Machine-learning estimates, not calculations

When B incorporated on the Si sublattice adjacent to Ga incorporated on the O sublattice in low quartz (O2Si) is calculated with estimated hybrid DFT (HSE06), the binding energy (positive if they attract) (B_Si(0) + Ga_O(+2) → B_Si–Ga_O(+2)) is 5.07 eV.
When Ti incorporated on the Ga sublattice adjacent to Ti incorporated on the Ga sublattice in GaN is calculated with ML-estimated hybrid DFT (HSE06), the binding energy (positive if they attract) (Ti_Ga(0) + Ti_Ga(+1) → Ti_Ga–Ti_Ga(+1)) is 0.23 eV.
When substitutional Pt adjacent to an interstitial Fe atom in Si is calculated with surrogate hybrid DFT (HSE06) (remark: shallow levels aren't counted), the transition level below conduction band (0/-1) is 0.21 eV.
When interstitial Cu next to interstitial F in rutile GeO2 (P42/mnm) is calculated with estimated hybrid DFT (HSE06), the binding energy (positive if they attract) (Cu_i(+1) + F_i(-1) → Cu_i–F_i(0)) is 0.9 eV.
We ran ML-predicted hybrid DFT (HSE06) on C incorporated on the O sublattice adjacent to Li incorporated on the Cu sublattice in cuprite (Cu2O) (remark: shallow levels aren't counted) and found that its transition level above valence band (0/-1) is 0.92 eV.
We ran surrogate hybrid DFT (HSE06) on Na on Ti's site next to a vacancy of O in anatase TiO2 (I41/amd) and found that its binding energy (positive if they attract) (Na_Ti(-3) + v_O(+2) → Na_Ti–v_O(-1)) is 0.93 eV.
We ran surrogate hybrid DFT (HSE06) on Cu incorporated on the Hf sublattice adjacent to an interstitial Cu atom in baddeleyite-type HfO2 (remark: shallow levels aren't counted) and found that its transition level above valence band (+1/0) is 1.22 eV.
When a missing N atom adjacent to an interstitial Li atom in AlN is calculated with surrogate hybrid DFT (HSE06), the binding energy (positive if they attract) (Fermi level at mid-gap) is -0.17 eV.
We ran ML-hybrid DFT (HSE06) on Sn incorporated on the B sublattice adjacent to an interstitial Na atom in hexagonal BN and found that its binding energy (positive if they attract) (Fermi level at the conduction band's bottom) is 1.59 eV.
We ran estimated hybrid DFT (HSE06) on Ti incorporated on the Zr sublattice adjacent to an interstitial N atom in baddeleyite (O2Zr) (remark: shallow levels aren't counted) and found that its transition level above valence band (-2/-3) is 4.19 eV.
We ran surrogate hybrid DFT (HSE06) on Hf_i migration in 3C-CSi (F-43m) (charge state +2) and found that its migration barrier is 1.99 eV.
When P incorporated on the O sublattice adjacent to an interstitial vanadium atom in beta-Ga2O3 (C2/m) is calculated with ML-estimated hybrid DFT (HSE06), the binding energy (positive if they attract) (Fermi level at the host's own trapped hole's level) is -3.52 eV.